Surrogate-model predictions

Formula & Method & Remark & Work of separation [J/m^2] \\
\hline
LaInO$_3$ (001) with an In (101) overlayer & estimated r²SCAN+rVV10 & this method failed a lab check: a work of adhesion's change between two substrates & 0.9 \\
P2/c ScNbO4(110) on Pbca PdS2(001) & estimated r²SCAN+rVV10 & - & 0.48 \\
monoclinic Ni$_3$Sn$_4$ (001)/cubic MgS (100) & estimated r²SCAN+rVV10 & this method failed a lab check: work of separation & 0.53 \\
cubic LaSb (100)/face-centered cubic Pb (100) & estimated r²SCAN+rVV10 & - & 0.83 \\
orthorhombic ScSi (111)/hexagonal BeO (10$\bar{1}$0) & estimated r²SCAN+rVV10 & this method failed a lab check: work of separation & 0.63 \\
orthorhombic IrGe (011)/C49 ZrSi$_2$ (001) & estimated r²SCAN+rVV10 & - & 2.68 \\
cubic CoAl (110)/γ-Ni (100) & estimated r²SCAN+rVV10 & - & 4.51 \\
orthorhombic P (010)/tetragonal ZnF$_2$ (101) & estimated r²SCAN+rVV10 & - & 0.33 \\